Machine-learning estimates, not calculations

crystal & method & remark & work of separation [J/m²] \\
\hline
Si (110)/MgTiO3 (01-12) stack & estimated r2SCAN+rVV10 & - & 1.6 \\
PtSb (10-10)/AlInP2 (100) [zincblende (110)] stack & estimated r2SCAN+rVV10 & this method failed a lab check: work of separation & 1.4 \\
Pm-3m SrHg(111) on Pm-3m YbPd(111) & estimated r2SCAN+rVV10 & - & 1.8 \\
Nb5Si3 (101)/PtCoO2 (0001) stack & estimated r2SCAN+rVV10 & - & 6.3 \\
HfN (100)/ZrSe2 (0001) stack & estimated r2SCAN+rVV10 & this method failed a lab check: work of separation & 1.6 \\
Nb4AlC3 (0001)/cubic GaN (111)A stack & estimated r2SCAN+rVV10 & this method failed a lab check: work of separation & 4.8 \\
Cu6Sn5 (001)/ZrTe (10-11) stack & estimated r2SCAN+rVV10 & - & 1.9 \\
TaSe3 (001)/cubic CdSe (110) stack & estimated r2SCAN+rVV10 & this method failed a lab check: work of separation & 0.3 \\
SiTe2 (0001)/TiW (100) [bcc (100)] stack & estimated r2SCAN+rVV10 & - & 3.1 \\
P63/mmc Hf2S(0001) on P-1 Mg2V2O7(001) & estimated r2SCAN+rVV10 & this method failed a lab check: work of separation & 3.1 \\
Ti (0001)/ZnSe (110) stack & estimated r2SCAN+rVV10 & this method failed a lab check: work of separation & 2.3 \\
ZrTe5 (010)/KCuO2 (010) stack & estimated r2SCAN+rVV10 & this method failed a lab check: work of separation & 0.2 \\